* hexagonal Ti(10-10)/orthorhombic PtF<sub>4</sub>(010), lattice match 3: ML-r2SCAN+rVV10 (remark: this method failed a lab check) work of separation 6.96 J/m²
* cubic Th(100)/orthorhombic CaPtO<sub>3</sub>(110): ML-r2SCAN+rVV10 (remark: this method failed a lab check) work of separation 6.08 J/m²
* amorphous La62Ga35Mo3 oxide: ML-r2SCAN+rVV10 (remark: a learned potential made the glass) Young's modulus 81 GPa
* ErBi<sub>2</sub>O<sub>4</sub>I(102) in P4/mmm, from the bulk band edges: ML-DFT-HSE06 (remark: 4f levels left out) ionization energy 6.07 eV